NaNbO3–Ca0.5Sr0.5ZrO3 heterointerface, coherently strained to (001)-oriented AgTaO3 by an ML model of a dielectric-dependent hybrid+SOC (remark: this method failed a lab check) -> E_c(Sr0.5Ca0.5ZrO3) - E_c(NaNbO3) 2.27 eV
LaOF (space group R-3m, rhombohedral), missing O atom by ML-DFT-HSE06 (remark: further charges may be stable) -> (0/−) CTL above the VBM 5.31 eV
Zn2Ge2As3P (space group C2, monoclinic), Li at the Zn position by ML-r2SCAN with HSE06 band edges (remark: further charges may be stable) -> (0/−) CTL above the VBM 0.02 eV
Y3Zn on amorphous Al2O3 by ML-DFT-r2SCAN (remark: a learned potential made the glass; this method failed a lab check) -> effective metal work function 3.42 eV
amorphous Ta0.9Dy0.1O2.4 gate dielectric on Si by ML-r2SCAN with hybrid band edges (remark: a learned potential made the glass; this method failed a lab check; 4f levels left out) -> E_c(Ta0.9Dy0.1O2.4) - E_c(Si) 0.69 eV
Y4As3S (space group Pmmm, orthorhombic) by ML-r2SCAN+rVV10 -> bulk modulus K 88 GPa
HgCdO2(100) deposited on MgF2(110) by ML-r2SCAN+rVV10 (remark: this method failed a lab check) -> ideal work of separation (W_sep) 0.65 J m⁻²
Ca2MgPt4Al3 (space group Pmmm), Pt and Al on each other's sites, charge: 0 by ML-DFT-r2SCAN -> formation energy of a close antisite pair 1.59 eV
GdSi/Ge(111) metal-semiconductor junction by ML-DFT-r2SCAN -> interfacial energy γ -0.09 J m⁻²
Ru(0001) on a Li3PO4(110) substrate by ML-r2SCAN+rVV10 (remark: this method failed a lab check) -> separation work 0.68 J m⁻²
Mg6AlCoAg8 (space group P1, triclinic) by ML-DFT-r2SCAN -> modulus of rigidity 30.1 GPa
Sr0.5Pb0.5ZrO3/PbSn0.25Ti0.75O3 on Ba0.5Pb0.5HfO3(001) by an ML model of a dielectric-dependent hybrid+SOC (remark: this method failed a lab check) -> E_c(PbSn0.25Ti0.75O3) - E_c(Sr0.5Pb0.5ZrO3) -1.85 eV
amorphous Hf0.7Zn0.3O1.7 gate dielectric on single-layer WSe2 by ML-r2SCAN with hybrid band edges (remark: a learned potential made the glass; this method failed a lab check) -> E_c(Hf0.7Zn0.3O1.7) - E_c(WSe2) 1.41 eV
ZnSb3O8 (space group R3, rhombohedral) by ML-r2SCAN+rVV10 -> estimated band gap E_g 0.00 eV
ZnCo4O8 (space group C2) by ML-r2SCAN+U -> electron band mass 4.8 mₑ
amorphous Hf0.58Mg0.25Zr0.13Si0.04OxNy (N/(N+O) = 0.11) by ML-r2SCAN+rVV10 (remark: a learned potential made the glass) -> density 7.59 g/cm3
KCuTe2 (space group P42/ncm, tetragonal), Te self-interstitial by ML-r2SCAN+rVV10 with HSE06 band edges (remark: further charges may be stable) -> (+/0) CTL above the VBM 0.37 eV
Be2Zn3Si3N8 (space group P21, monoclinic) by ML-DFT-r2SCAN -> modulus of rigidity 130 GPa
Ga0.5In0.5As–InP0.1875As0.8125 heterointerface, coherently strained to (001)-oriented In0.375Al0.625As by ML-HSE06+SOC (remark: this method failed a lab check) -> E_c(InAs0.8125P0.1875) - E_c(In0.5Ga0.5As) -0.12 eV
Co4Al (02-21) (space group R-3m, rhombohedral) by an ML model of the study of adsorption in HSE06 (starting from r2SCAN's structures) -> energy of adsorption of OH from the Heyd–Scuseria–Ernzerhof (HSE06) functional -0.59 eV
Cu3Ni2SbO6 (space group P4/mbm) by ML-r2SCAN+U -> estimated band gap E_g 0.80 eV
Pnma LaYO3(100) on P-3m1 SrMg2Sb2(0001) by ML-r2SCAN+rVV10 with HSE06 band edges -> E_v(LaYO3) - E_v(SrMg2Sb2) -3.24 eV
Cu2AgIn (space group Fm-3m, cubic) by ML-DFT-r2SCAN -> plasma energy ħω_p 8.99 eV
InVI2F (space group P4/mmm) by ML-r2SCAN+U -> m_h 4.1 mₑ